Machine-learning estimates, not calculations

crystal	symmetry	system	theory	remark	result
theta-Al2O3	-	first-neighbour pair formed by Sb at a site normally held by Al and one Ta atom in place of a host Al atom	ML-HSE06	shallow levels aren't counted	location of ε(+2/+1) above the valence band edge 3.93 eV
low quartz (SiO2)	-	nearest-neighbour configuration of a single As atom replacing Si and an interstitial K atom	estimated HSE06	-	binding energy of the -2 complex 0.68 eV
silicon	-	vacancy-assisted Ga on Si sites (with V_Si) in the +1 charge state	ML-r2SCAN	-	activation energy for migration 1.44 eV
4H-SiC	-	Ru_int [+1]	estimated r2SCAN	-	activation energy for migration 2.17 eV
BAs	-	C on B moving with a neighbouring V_B in the +2 charge state, zinc-blende	estimated HSE06	-	activation energy for migration 3.79 eV
monoclinic ZrO2	P21/c	complex of substitutional Al on the Zr sublattice and P substituting for Zr	estimated HSE06	shallow levels aren't counted	energy of the 0/-2 transition above the valence band top 4.33 eV
ZnTe	-	substitutional Zr on the Zn sublattice diffusing with a Zn vacancy carrying total charge -2, zinc-blende	surrogate HSE06	-	kinetic barrier to long-range diffusion 1.58 eV
monoclinic HfO2	P21/c	Sc_Hf-Ta_Hf complex	ML-HSE06	shallow levels aren't counted	energy of the 0/-1 transition below the conduction band bottom 0.9 eV
2H-WS2	P63/mmc	Ga on S's site next to Mo on W's site	ML-HSE06	-	stabilization energy of the pair in Ga_S(-1) + Mo_W(0) → Ga_S–Mo_W(-1) 0.06 eV
rhombohedral LiTaO3	-	-1 state of Au in interstitial configuration	ML-r2SCAN	-	migration enthalpy 1.09 eV
crystalline InGaZnO4, with Ga and Zn ordered in rows	-	Ti on Zn's site next to Ti on Zn's site	ML-estimated HSE06	-	binding energy of the +4 complex -0.99 eV
InGaAs2	-	F on the As site paired with a As vacancy [+3], ordered zinc-blende	ML-r2SCAN	-	hopping barrier for long-range diffusion 2.13 eV